Surrogate-model predictions

Task: estimate the ML-r²SCAN+rVV10 result for Cmcm HfSi2(010) on Fm-3m Rb2TeCl6(111) (remark: this method failed a lab check: work of separation).
Answer: work of separation (WoS) 1.71 J/m^2

Q: What does ML-r²SCAN+rVV10 give for C2/m Nb6C5(11-1) on F-43m ZnTe(110) (remark: this method failed a lab check: work of separation)?
A: The work of separation (WoS) is 1.67 J/m^2.